Machine-learning estimates, not calculations

β-Ga2O3, Cd_Ga substitutional defect as a nearest neighbour of a single Ge atom replacing Ga by ML-predicted HSE06 => binding energy (positive if they attract) (Cd_Ga(-1) + Ge_Ga(+1) → Cd_Ga–Ge_Ga(0)) 0.52 eV
cubic BN, Si at a site normally held by B and an interstitial Be atom on neighbouring sites by surrogate HSE06 (remark: shallow levels aren't counted) => ε(+3/+1) − E_V 2.92 eV